Calculated results with some random noise added

| compound | symmetry | case | functional | remark | result |
|---|---|---|---|---|---|
| periclase (MgO) | - | F_O-Ti_Mg pair | approximate HSE06 | - | location of ε(+2/+1) above the valence band edge 4.34 eV |
| alpha-Al2O3 | - | F on O's site next to Hf on Al's site | approximate HSE06 | - | thermodynamic 0/-1 level above the valence band 6.32 eV |
| beta-Si3N4 | - | vacancy of N next to a vacancy of Si | approximate HSE06 | - | thermodynamic 0/-1 level above the valence band 1.14 eV |
| wurtzite GaN | P63mc | Mn_Ga-N_i pair | approximate HSE06 | - | 0/-1 ionization level above the VBM 2.22 eV |
| quartz-type GeO2 | - | P on Ge's site next to a vacancy of Ge | approximate HSE06 | P_Ge–v_Ge(-3) may not be converged; P_Ge–v_Ge can rearrange into a lower defect | energy of the -1/-3 transition above the valence band top 4.71 eV |
| HfZrO4 | Pc | Sr replacing a Hf atom beside a Sr atom occupying a Hf site, an ordered alloy | approximate HSE06 | the host may rearrange around Sr_Hf–Sr_Hf(+1); a lower state of Sr_Hf–Sr_Hf(+1) may be missing; the host may rearrange around Sr_Hf–Sr_Hf(0) | energy of the +1/0 transition above the valence band top 0.94 eV |
| baddeleyite (ZrO2) | - | complex of the Cl_O substitutional defect and the Hf-on-Zr substitution at nearest-neighbour separation | approximate HSE06 | - | transition level above valence band (+1/0) 5.12 eV |
| alpha-Ge | - | P on Ge's site next to a vacancy of Ge | approximate HSE06 | - | 0/-1 charge-state transition energy above the VBM 0.13 eV |